| Crystal | Symmetry | System | Functional | Remark | Result |
|---|---|---|---|---|---|
| InF3 (indium(III) fluoride) | P-62c, #190 | - | ML-r2SCAN | - | r2SCAN high-frequency relative permittivity 2.27 |
| BaMgAsF | P4/nmm, #129 | potassium incorporated on the barium sublattice, in the growth that favours it most | ML-r2SCAN with HSE06 band edges | further charges may be stable | defect formation enthalpy with the Fermi energy at midgap 0.32 eV |